According to ML-r2SCAN+rVV10 with HSE06 band edges, Zn3P2 (100) with a BP (110) overlayer has a valence offset (film less substrate) of -0.34 eV.

According to ML-r2SCAN+rVV10 with HSE06 band edges, I-42d CuAlSe2(110) on R-3m Sr2NI(0001) has a valence offset (film less substrate) of 0.35 eV.

At the ML-r2SCAN+rVV10 with HSE06 band edges level, PbSe (110) with a Gd2Ti2O7 (100) overlayer (remark: 4f levels left out) shows a valence offset (film less substrate) of -3.16 eV.

At the ML-r2SCAN+rVV10 with HSE06 band edges level, I-42m Cu2CdSiTe4(001) on R3m MoS2(0001) shows a valence offset (film less substrate) of 0.86 eV.

At the ML-r2SCAN+rVV10 with HSE06 band edges level, TeO2 (100) with an InSe (0001) [P-6m2] overlayer shows a valence offset (film less substrate) of 0.77 eV.

At the ML-r2SCAN+rVV10 with HSE06 band edges level, K3AuO (110) with a hexagonal CdS (10-10) overlayer, lattice match 3 shows a valence offset (film less substrate) of -1.74 eV.

According to ML-r2SCAN+rVV10 with HSE06 band edges, InP (110) with a MoO3 (100) overlayer has a valence offset (film less substrate) of -2.49 eV.

At the ML-r2SCAN+rVV10 with HSE06 band edges level, CuInS2 (101) with an Y2SiO5 (10-1) overlayer shows a valence offset (film less substrate) of -2.90 eV.

At the ML-r2SCAN+rVV10 with HSE06 band edges level, AgInS2 (110) with a PtP2 (110) overlayer shows a valence offset (film less substrate) of 0.39 eV.

According to ML-r2SCAN+rVV10 with HSE06 band edges, InSe (0001) [P63/mmc] with an Ag2BaGeS4 (001) overlayer has a valence offset (film less substrate) of 0.46 eV.

According to ML-r2SCAN+rVV10 with HSE06 band edges, InGaP2 (001) [zincblende (100)] with an InSe (0001) [P-6m2] overlayer has a valence offset (film less substrate) of -0.97 eV.

According to ML-r2SCAN+rVV10 with HSE06 band edges, Cmcm Al2TiO5(010) on F-43m SiC(110) has a valence offset (film less substrate) of -2.23 eV.